Approximate values from a learned model for possibly hypothetical materials:

non-crystalline In0.62Sn0.18Zr0.13K0.07O1.58 by ML-r²SCAN+rVV10 (remark: a learned potential made the glass) => density 6.4 g/cm^3
non-crystalline Nb0.07Se0.85S0.08 by ML-r²SCAN+rVV10 (remark: a learned potential made the glass) => density 4.1 g/cm^3
amorphous Hf22Se49Te29 by ML-r²SCAN+rVV10 (remark: a learned potential made the glass) => density 6.5 g/cm^3
non-crystalline Bi0.31Si0.1Sb0.25Se0.34 by ML-r²SCAN+rVV10 (remark: a learned potential made the glass) => density 5.9 g/cm^3
amorphous N59W41 oxynitride with 41% N by ML-r²SCAN+rVV10 (remark: a learned potential made the glass) => density 5.0 g/cm^3
amorphous Ga29Se41Te30 by ML-r²SCAN+rVV10 (remark: a learned potential made the glass) => density 5.0 g/cm^3
non-crystalline hafnium silicon oxynitride (Si/(Hf+Si) = 0.36, N/(N+O) = 0.11) by ML-r²SCAN+rVV10 (remark: a learned potential made the glass) => density 7.0 g/cm^3
non-crystalline Hf0.56Al0.25Sr0.19O1.69 by ML-r²SCAN+rVV10 (remark: a learned potential made the glass) => density 7.1 g/cm^3
non-crystalline Hf0.05B0.24P0.71 by ML-DFT-r2SCAN (remark: a learned potential made the glass) => density 4.1 g/cm^3
non-crystalline Ge0.17Si0.13As0.17Te0.53 by ML-r²SCAN+rVV10 (remark: a learned potential made the glass) => density 4.9 g/cm^3
non-crystalline Zr0.6Ti0.32In0.08O1.96 by ML-r²SCAN+rVV10 (remark: a learned potential made the glass) => density 5.1 g/cm^3
non-crystalline Si0.64Al0.16B0.14Mg0.06O1.79 by ML-r²SCAN+rVV10 (remark: a learned potential made the glass) => density 2.3 g/cm^3
non-crystalline In0.77Ge0.14W0.09O1.7 by ML-r²SCAN+rVV10 (remark: a learned potential made the glass) => density 6.6 g/cm^3
non-crystalline Ge0.11Te0.33Se0.48S0.08 by ML-r²SCAN+rVV10 (remark: a learned potential made the glass) => density 4.7 g/cm^3
a-Mg–Si–B (80 at.% Mg, 10 at.% Si and 10 at.% B) by ML-DFT-r2SCAN (remark: a learned potential made the glass) => density 2.2 g/cm^3
non-crystalline Ga0.48Zr0.27W0.25O2.01 by ML-r²SCAN+rVV10 (remark: a learned potential made the glass) => density 5.5 g/cm^3
non-crystalline As0.5Te0.11S0.39 by ML-r²SCAN+rVV10 (remark: a learned potential made the glass) => density 3.9 g/cm^3
non-crystalline In0.56Mg0.31Sr0.13O1.28 by ML-r²SCAN+rVV10 (remark: a learned potential made the glass) => density 5.6 g/cm^3
amorphous Si41Al37Zn22 oxide by ML-r²SCAN+rVV10 (remark: a learned potential made the glass) => density 3.1 g/cm^3
amorphous Fe82Zr13Cr5 by ML-DFT-r2SCAN (remark: a learned potential made the glass) => density 7.5 g/cm^3
non-crystalline B0.61Al0.2Si0.19O1.6 by ML-r²SCAN+rVV10 (remark: a learned potential made the glass) => density 2.1 g/cm^3
amorphous Ni66Ti24Co10 oxide by ML-r²SCAN+rVV10 (remark: a learned potential made the glass) => density 5.2 g/cm^3
amorphous La54Hf46 oxide by ML-r²SCAN+rVV10 (remark: a learned potential made the glass) => density 7.6 g/cm^3
non-crystalline Ge0.31Sb0.5Te0.19 by ML-r²SCAN+rVV10 (remark: a learned potential made the glass) => density 5.9 g/cm^3